{"compound": "SnGeSiS₆", "space_group": "P1̄", "system": "absolute temperature 300 K", "method": "ML-r²SCAN+rVV10", "k_L (no isotope scattering) [W/m·K]": 1.81}